Surrogate-model predictions

ZnTe (F-43m), Be migration by the interstitial mechanism, zinc-blende, charge +2 by ML-estimated r2SCAN -> hopping barrier for long-range diffusion 0.51 eV
ZnO, interstitial Mo in charge state +3, wurtzite by ML-estimated HSE06 -> migration energy 1.32 eV
TiN (Fm-3m), vacancy-mediated Hf_N (V_N partner), rock-salt by surrogate r2SCAN -> kinetic barrier to long-range diffusion 3.79 eV
SiC (F-43m), interstitial Ti atom with charge +2, 3C by ML-estimated HSE06 -> migration barrier 2.62 eV
GeO2 (P42/mnm), interstitial Pd atoms with charge 0, rutile by ML-r2SCAN -> diffusion barrier 0.37 eV
HfO2, Y atom at an interstitial site with charge +3, polar orthorhombic by surrogate HSE06 -> migration barrier 2.57 eV
Nb, vacancy-mediated Cr_Nb (V_Nb partner), bcc by ML-estimated r2SCAN -> energy barrier for diffusion (excluding formation) 1.04 eV
AlN, diffusing Ag interstitials with charge +2, wurtzite by estimated HSE06 -> migration energy 1.05 eV
HfZrO4, Ag atom at an interstitial site in the 0 charge state, ordered ferroelectric by surrogate r2SCAN -> migration energy 1.22 eV
NiSi (Pnma), Lu substituting Ni and migrating via a Ni vacancy, orthorhombic by ML-r2SCAN -> energy barrier for diffusion (excluding formation) 2.32 eV
β-silicon nitride, interstitial vanadium diffusion, 1+ charge state by surrogate HSE -> migration barrier 0.61 eV
WSe2 (P63/mmc), migration of interstitial Cu, bulk 2H, charge +1 by ML-estimated r2SCAN -> migration energy 0.61 eV
GaAs (F-43m), 0 state of O(i), zinc-blende by ML-predicted r2SCAN -> migration barrier 1.98 eV
wurtzite GaN, interstitially diffusing Zr, q = +3 by ML-r2SCAN -> activation energy for migration 1.64 eV
garnet Al5Y3O12, vanadium hopping between interstitial positions, q = +3 by ML-HSE06 -> migration barrier 1.16 eV
zinc-blende GaSb, interstitial Pt atoms carrying total charge 0 by ML-predicted r2SCAN -> migration energy 0.56 eV